Machine-learning estimates, not calculations

Pm-3m Pd3Sn(100) on P42/mnm RuO2(110)
functional: estimated r2SCAN+rVV10
separation work: 1.86 J/m^2